## Ag5SbTe4 in C2/m
ML-r2SCAN+rVV10 results
plasma frequency: 1.45 eV